Estimates for ideal, clean interfaces

* LaZn₅(0001) with a Zr₂Si(001) overlayer: ML-predicted r2SCAN+rVV10 separation work 3.16 J/m^2
* Fe(110) with a V₃Si(110) overlayer: ML-predicted r2SCAN+rVV10 separation work 4.8 J/m^2
* LaRu₂(111) with a Pt(111) overlayer: ML-predicted r2SCAN+rVV10 separation work 3.87 J/m^2
* cubic C(100) with a cubic ZrO₂(111) overlayer: ML-predicted r2SCAN+rVV10 separation work 2.41 J/m^2